Rough figures, taken from calculations and perturbed at random

According to approximate HSE06, Ti substituting for Hf and Mg occupying one Hf site side by side in monoclinic HfO2 has a complex binding energy with E_F at mid-gap of 0.16 eV.